Machine-learning estimates, not calculations

At the ML-predicted HSE06 level, the N_O-Sc_Si pair in hafnon, HfSiO4 shows a binding energy associated with N_O(+2) + Sc_Si(0) → N_O–Sc_Si(+2) of 2.48 eV.